# Predictions of a model fitted to DFT for materials that may not exist

| compound | space group | functional | result |
|---|---|---|---|
| monoclinic TmCs$_3$S$_3$ | C2/m | ML-r2SCAN | ε$_{elec}$ from r2SCAN 3.41 |
| tetragonal WDySr$_2$O$_6$ | P4$_2$nm | ML-HSE06 | high-frequency dielectric constant ε$_∞$ 4.25 |
| triclinic Te$_3$S$_2$O$_{10}$ | P1 | ML-r2SCAN | ε$_{elec}$ from r2SCAN 3.91 |
| monoclinic MoYN$_3$ | Cc | ML-r2SCAN and HSE06 | high-frequency dielectric constant ε$_∞$ 7.20 |
| monoclinic SnPtS$_4$ | C2/m | ML-r2SCAN and r2SCAN+rVV10 | high-frequency dielectric constant ε$_∞$ 9.2 |
| orthorhombic BeMg$_2$BaGeN$_4$ | Imma | ML-HSE06 | high-frequency dielectric constant ε$_∞$ 5.00 |
| rhombohedral Sn$_2$MnCdO$_6$ | R3 | ML-r2SCAN | ε$_{elec}$ from r2SCAN 4.49 |
| monoclinic Sr$_4$AsI$_5$ | P2/m | ML-r2SCAN and r2SCAN+rVV10 | high-frequency dielectric constant ε$_∞$ 3.97 |
| GdBiO3 | R-3 | ML-r2SCAN+U and HSE06 | high-frequency dielectric constant ε$_∞$ 4.66 |
| orthorhombic Al$_3$PS$_3$ | Pmn2$_1$ | ML-HSE06 | high-frequency dielectric constant ε$_∞$ 5.04 |
| cubic TlBr (thallous bromide) | Fm$\bar{3}$m | ML-r2SCAN | ε$_{elec}$ from r2SCAN 4.63 |
| rhombohedral TiNi$_4$Ge$_3$O$_{12}$ | R$\bar{3}$ | ML-r2SCAN | high-frequency dielectric constant ε$_∞$ 4.92 |